A fitted model's guesses for known or invented materials (not simulated directly)

Pd3Nb6Ga2 (No. 229)
functional: ML-r2SCAN
interband ε2 (0.75 eV): 68